Machine-learning estimates, not calculations

film of cubic GaN (110) on Sr3V2O8 (01-12); ML-estimated r2SCAN+rVV10; W_sep: 1.1 J m-2
film of MoC (10-10) on MgGeO3 (110); ML-estimated r2SCAN+rVV10 (remark: this method failed a lab check: work of separation); W_sep: 0.85 J m-2
I4/mcm Fe2B(101) on P-3m1 HfTe2(0001); ML-estimated r2SCAN+rVV10; W_sep: 0.93 J m-2
film of W5Si3 (100) on AlF3 (01-12); ML-estimated r2SCAN+rVV10 (remark: this method failed a lab check: work of separation); W_sep: 0.69 J m-2
film of CaPtO3 (010) on SrSi6N8 (100); ML-estimated r2SCAN+rVV10; W_sep: 1.36 J m-2
film of ThRh3 (110) on Nb3B2 (111); ML-estimated r2SCAN+rVV10; W_sep: 5.2 J m-2
F-43m ThNiSn(110) on P2/c InNbO4(110); ML-estimated r2SCAN+rVV10; W_sep: 2.01 J m-2
film of In (001) on Nb3S4 (11-20); ML-estimated r2SCAN+rVV10; W_sep: 0.93 J m-2
film of YGa2 (11-20) on NbSi2 (0001); ML-estimated r2SCAN+rVV10; W_sep: 2.89 J m-2
film of Fe (100) on Mg2NF (001); ML-estimated r2SCAN+rVV10 (remark: this method failed a lab check: work of separation); W_sep: 2.32 J m-2
film of ScRh3 (110) on InTe (111); ML-estimated r2SCAN+rVV10; W_sep: 2.66 J m-2
film of MnPt (110) on Rb2PtCl6 (111); ML-estimated r2SCAN+rVV10 (remark: this method failed a lab check: work of separation); W_sep: 0.97 J m-2